Estimates for ideal, clean interfaces

Formula & Theory & W$_{sep}$ [J/m^2] \\
\hline
orthorhombic SrSi$_{6}$N$_{8}$(100)/trigonal SrMg$_{2}$Bi$_{2}$(10$\bar{1}$1) stack & surrogate r2SCAN+rVV10 & 1.32 \\
orthorhombic BiTaO$_{4}$(110)/hexagonal GaN(10$\bar{1}$0) stack & surrogate r2SCAN+rVV10 & 1.46 \\